{"formula": "HgNi8Co3(PO4)8", "sg": "P1", "xc": "ML-r²SCAN+U shifted to the HSE06 gap", "onset of direct absorption at 1 per μm [eV]": 4.15}
{"formula": "La2CrZn4Ge3", "sg": "P-4m2", "xc": "ML-r²SCAN", "daylight through a 10 nm film [%]": 18.6}
{"formula": "Cu3BrF5", "sg": "Cmmm", "xc": "ML-r²SCAN+U", "electron mass (along c) [m_e]": 7.2}
{"formula": "SrY4Pd5", "sg": "P4/mmm", "xc": "ML-r²SCAN", "resistivity times mean free path [×10⁻¹⁶ Ω m²]": 13.0}
{"formula": "Ca5Fe2(CO3)8", "sg": "P1", "xc": "ML-r²SCAN", "largest atomic moment [μB]": 3.86}
{"formula": "RbNdO2", "sg": "R-3m", "xc": "ML-r²SCAN", "refractive index": 1.89}
{"formula": "Sc4CaPd3", "sg": "P4/mmm", "xc": "ML-r²SCAN", "interband ε2 (3 eV)": 5.21}
{"formula": "NbVIn8Pd10", "sg": "P4/mmm", "xc": "ML-r²SCAN", "interband ε2 (0.75 eV)": 58}
{"formula": "SrCu2(GaTe3)2", "sg": "I-42m", "xc": "ML-r²SCAN+U", "predicted least direct gap [eV]": 0.59}
{"formula": "CaSiSn2GeTe5", "sg": "I4/mmm", "xc": "ML-r²SCAN+rVV10", "predicted least direct gap slope with log volume [eV]": 2.85}
{"formula": "RbKZnF4", "sg": "I4mm", "xc": "ML-r²SCAN", "hole mass (in the ab plane) [m_e]": 1.66}
{"formula": "V4Al2C", "sg": "Fd-3m", "xc": "ML-r²SCAN", "density [g/cm³]": 5.07}
{"formula": "BaAl2", "sg": "P63/mmc", "case": "neutral barium vacancy (V_{Ba}), Ba-rich", "xc": "ML-r²SCAN", "unrelaxed formation energy [eV]": 2.31}
{"formula": "Sc6MgBi2", "sg": "P-62m", "xc": "ML-r²SCAN", "resistivity times mean free path along worst axis [×10⁻¹⁶ Ω m²]": 51}
{"formula": "Hf2Ni2Rh", "sg": "P4/mbm", "xc": "ML-r²SCAN", "interband ε2 (5 eV)": 10.1}
{"formula": "MgHfPdZn", "sg": "F-43m", "xc": "ML-r²SCAN", "hydrostatic bulk modulus [GPa]": 117}